ML-r2SCAN gives Ag<sub>2</sub>Au<sub>3</sub> [C2/m] a width of hyperbolic range of 0.00 eV.

ML-r2SCAN gives Nb<sub>2</sub>Sb<sub>5</sub> [Pnma] a width of hyperbolic range of 0.00 eV.

ML-r2SCAN predicts that CuGaRu<sub>2</sub>Y<sub>4</sub> [R-3m] has a width of hyperbolic range of 0.00 eV.

ML-r2SCAN predicts that TaV2N2 [Immm] has a width of hyperbolic range of 0.00 eV.

ML-r2SCAN gives Ni<sub>6</sub>Sc<sub>5</sub>Ti [Immm] a width of hyperbolic range of 0.00 eV.

ML-r2SCAN gives Cu<sub>3</sub>Ga<sub>2</sub>Pt<sub>2</sub> [C2/m] a width of hyperbolic range of 0.00 eV.

ML-r2SCAN gives Ba<sub>4</sub>Pt<sub>3</sub>Se [Pmm2] a width of hyperbolic range of 0.00 eV.

ML-r²SCAN+rVV10 gives Ag<sub>2</sub>BiOSr<sub>2</sub> [P-6m2] a width of hyperbolic range of 0.45 eV.

ML-r2SCAN predicts that NSnY<sub>2</sub> [R-3m] has a width of hyperbolic range of 0.00 eV.

ML-r2SCAN predicts that Ca2Ir4CuGe3 [P-4m2] has a width of hyperbolic range of 0.00 eV.

ML-r2SCAN predicts that Y3Ca5 [Cmmm] has a width of hyperbolic range of 0.00 eV.

ML-r2SCAN predicts that Ca2Ga2SbPIr4 [P4/nmm] has a width of hyperbolic range of 0.00 eV.

ML-r2SCAN predicts that Be<sub>4</sub>Pt<sub>8</sub>Zr [I4/m] has a width of hyperbolic range of 0.00 eV.

ML-r2SCAN gives PdPt<sub>4</sub>Ru<sub>5</sub> [P4/mmm] a width of hyperbolic range of 0.00 eV.

ML-r2SCAN gives NbPtAl [Cmcm] a width of hyperbolic range of 0.00 eV.

ML-r²SCAN+rVV10 gives Bi<sub>4</sub>ScSn<sub>2</sub>Y [P3m1] a width of hyperbolic range of 0.00 eV.

ML-r2SCAN predicts that GaMg<sub>2</sub>Ni [P4/mmm] has a width of hyperbolic range of 0.00 eV.

ML-r2SCAN predicts that AuBa<sub>3</sub>In<sub>3</sub> [C2/m] has a width of hyperbolic range of 0.00 eV.

ML-r2SCAN predicts that Co<sub>4</sub>PtRh [P4/mmm] has a width of hyperbolic range of 0.00 eV.

ML-r²SCAN+rVV10 gives Pr<sub>10</sub>Sb<sub>3</sub>Se<sub>12</sub>Y<sub>5</sub> [P2/m] a width of hyperbolic range of 0.00 eV.

ML-r2SCAN predicts that La<sub>2</sub>Mg<sub>12</sub>Si<sub>7</sub> [P-3] has a width of hyperbolic range of 0.00 eV.

ML-r2SCAN gives Rh<sub>3</sub>ScY<sub>2</sub> [P4/mmm] a width of hyperbolic range of 0.00 eV.

ML-r2SCAN gives TaVB4 [P6/mmm] a width of hyperbolic range of 0.00 eV.

ML-r2SCAN predicts that LaPd<sub>4</sub>Pt [Cmmm] has a width of hyperbolic range of 0.00 eV.